Formula  Theory  Remark  n-SBH [eV]
RhO$_{2}$ contact on AlN(0001)  ML-r2SCAN with HSE06 band edges  this method failed a lab check  3.75